Output of a DFT surrogate for materials that may not exist

ML-r2SCAN+rVV10 with HSE06 band edges run on Pnma CaTiO3(001) on F-43m InP(110) finished: conduction offset (film less substrate) = -0.42 eV
ML-r2SCAN+U run on CoWF6(01-12) surface in R-3, no. 148 finished: predicted gap at face = 1.78 eV
ML-r2SCAN+U shifted to the HSE06 gap run on SnAc3Cr2O9 in C2, no. 5 finished: refractive index at long wavelengths = 2.20
ML-r2SCAN meta-GGA run on ZnGe(SO4)3 in R3c finished: largest harvesting figure = 1.21 GPa